Output of a DFT surrogate for materials that may not exist (not first-principles results):

With ML-r²SCAN+U and HSE06, we obtain for MgInVO4 in P41 an electronic permittivity of 3.94. With ML-r²SCAN+rVV10, we obtain for a stack of two TaRhTe4 monolayers (remark: this method failed a lab check) a work of separation of 0.356 J/m². With ML-DFT (PBEsol), we obtain for Zn5Se3S2 in P-6 a bulk modulus of 69 GPa. Calculations on Ra3Er2O5Br2 in I4/mmm with ML-HSE06 hybrid DFT yield a static permittivity of 19.8. Calculations on Ti4CrMn5 in P4/mmm with ML-r2SCAN meta-GGA yield a predicted band gap of 0.00 eV. With ML-HSE06+D3, we obtain for AgMg2SiTe4 in R-3 a predicted band gap of 1.86 eV. Calculations on a film of Ag(001) on Y-terminated YB2(0001) with ML-r²SCAN+rVV10 (remark: this method failed a lab check) yield a work of separation of 2.55 J/m². Calculations on ZnGaSbS in Pmn21 with ML-r2SCAN meta-GGA yield an energy of formation of -0.52 eV/atom.